Values estimated by a neural network:

cubic TiW(100) [bcc (100)] with a hexagonal Zr5Si3(10-10) overlayer by ML-r2SCAN+rVV10 -> d_min (film–substrate) 2.55 Å
cubic Tm2O3(110) with a monoclinic ZrO2(11-1) overlayer by ML-r2SCAN+rVV10 -> d_min (film–substrate) 2.09 Å
trigonal MgBr2(0001) with a cubic BP(110) overlayer by ML-r2SCAN+rVV10 -> d_min (film–substrate) 3.64 Å
orthorhombic Ag2GeO3(011) with a tetragonal Ba2ZrO4(110) overlayer by ML-r2SCAN+rVV10 -> d_min (film–substrate) 2.04 Å
cubic PbSe(100) with a hexagonal WS2(0001) overlayer, fit 4 by ML-r2SCAN+rVV10 -> d_min (film–substrate) 3.41 Å
Pm-3m KTaO3(100) on F-43m InP(100), fit 2 by ML-r2SCAN+rVV10 -> d_min (film–substrate) 2.17 Å
Fm-3m Al(111) on P21 Te2O5(10-1) by ML-r2SCAN+rVV10 -> d_min (film–substrate) 1.70 Å
hexagonal Ti5Si3(0001) with a trigonal MgCl2(0001) overlayer by ML-r2SCAN+rVV10 -> d_min (film–substrate) 2.76 Å
tetragonal InGaAs2(112) [zincblende (110)] with a cubic ThGe(100) overlayer by ML-r2SCAN+rVV10 -> d_min (film–substrate) 2.58 Å
cubic Mo3Ge(100) with a tetragonal NbP(001) overlayer by ML-r2SCAN+rVV10 -> d_min (film–substrate) 2.54 Å
cubic Cu(110) with a hexagonal Ta4AlC3(0001) overlayer by ML-r2SCAN+rVV10 -> d_min (film–substrate) 2.49 Å
orthorhombic BaMgF4(010) with a trigonal Si3N4(10-10) overlayer by ML-r2SCAN+rVV10 -> d_min (film–substrate) 1.68 Å
cubic CdSe(111)A with a hexagonal Ti5Si3(10-10) overlayer by ML-r2SCAN+rVV10 -> d_min (film–substrate) 2.52 Å
tetragonal CuGaS2(101) with an orthorhombic BiTaO4(110) overlayer by ML-r2SCAN+rVV10 -> d_min (film–substrate) 1.87 Å
P42/m PdS(001) on I41/a CaMoO4(001) by ML-r2SCAN+rVV10 -> d_min (film–substrate) 2.16 Å
Fm-3m BaF2(110) on R-3c LaAlO3(10-14), fit 3 by ML-r2SCAN+rVV10 -> d_min (film–substrate) 2.16 Å
cubic Mg2Sn(110) with a tetragonal InGaAs2(100) [zincblende (110)] overlayer by ML-r2SCAN+rVV10 -> d_min (film–substrate) 2.63 Å
Fm-3m AcH2(110) on P42/mnm ZnSb2O6(101) by ML-r2SCAN+rVV10 -> d_min (film–substrate) 2.20 Å
rhombohedral RbLuO2(0001) with a hexagonal AlB2(10-11) overlayer by ML-r2SCAN+rVV10 -> d_min (film–substrate) 3.41 Å
Pnma SrGd2O4(001) on Pm-3m RuAl(110), fit 2 by ML-r2SCAN+rVV10 -> d_min (film–substrate) 1.88 Å
monoclinic BiS2(10-1) with an orthorhombic Mg2SiO4(101) overlayer by ML-r2SCAN+rVV10 -> d_min (film–substrate) 2.20 Å
rhombohedral Bi2Se3(0001) with a tetragonal Ta2Si(101) overlayer by ML-r2SCAN+rVV10 -> d_min (film–substrate) 2.51 Å
orthorhombic BaNb2O6(010) with a cubic InP(110) overlayer by ML-r2SCAN+rVV10 -> d_min (film–substrate) 2.21 Å
tetragonal GdVO4(110) with a tetragonal TaO2(100) overlayer by ML-r2SCAN+rVV10 -> d_min (film–substrate) 1.94 Å
orthorhombic SiS2(110) with a cubic MgO(100) overlayer by ML-r2SCAN+rVV10 -> d_min (film–substrate) 2.93 Å
cubic KI(100) with a rhombohedral CdCN2(01-12) overlayer by ML-r2SCAN+rVV10 -> d_min (film–substrate) 2.89 Å
cubic LiCl(100) with a TiSi2(111) (Fddd) overlayer, fit 2 by ML-r2SCAN+rVV10 -> d_min (film–substrate) 2.88 Å
cubic MgSe(100) with a trigonal Te(10-10) overlayer by ML-r2SCAN+rVV10 -> d_min (film–substrate) 3.22 Å
cubic ZnTe(110) with a tetragonal RuO2(100) overlayer by ML-r2SCAN+rVV10 -> d_min (film–substrate) 1.93 Å
orthorhombic BiInO3(010) with a tetragonal MnPt(001) overlayer by ML-r2SCAN+rVV10 -> d_min (film–substrate) 1.91 Å
P4/mmm FePt(100) on Fd-3m Ti2C(111) by ML-r2SCAN+rVV10 -> d_min (film–substrate) 2.40 Å
hexagonal InN(0001)B with a rhombohedral AlF3(10-11) overlayer, fit 4 by ML-r2SCAN+rVV10 -> d_min (film–substrate) 1.89 Å